Predictions of a model fitted to DFT for real and hypothetical materials:

Sc₅Ge₃Te (P6₃/mcm), (0001) surface by ML-r2SCAN → work function 3.36 eV